Machine-learning estimates, not calculations

Crystal & System & Theory & Pairing energy for Be$_{\mathrm{Hf}}$[2−] + W$_{\mathrm{Hf}}$[−] → (Be$_{\mathrm{Hf}}$-W$_{\mathrm{Hf}}$)[3−] (energy cost of separating the pair) [eV] \\
\hline
monoclinic hafnium(IV) oxide & complex of a Be atom occupying a Hf lattice site and a W atom occupying a Hf lattice site & ML-estimated HSE & -0.21 \\